Task: estimate the ML-r2SCAN+rVV10 result for H₂CBr₂N₂O (P4₁2₁2).
Answer: bulk modulus 12.8 GPa

Task: estimate the ML-DFT-r2SCAN result for BeW2CN2 (R3m).
Answer: formation energy -0.51 eV per atom

Q: What does ML-r2SCAN+rVV10 give for amorphous As56S44 (remark: a learned potential made the glass)?
A: The formation energy is -0.01 eV/atom.

Task: estimate the ML-r2SCAN+rVV10 with HSE06 band edges result for the CuZn(110)–tetragonal zirconia-type ZrO₂(001) interface.
Answer: electron barrier 1.11 eV